Estimated by a model fitted to DFT

At the ML-predicted HSE level, a defect pair of a Mn-on-Hf substitution and a S-on-O substitution (Mn_{Hf}–S_{O}) in ferroelectric orthorhombic hafnium dioxide shows a binding energy (positive if they attract) (Mn_Hf(+1) + S_O(+2) → Mn_Hf–S_O(+3)) of 1.85 eV.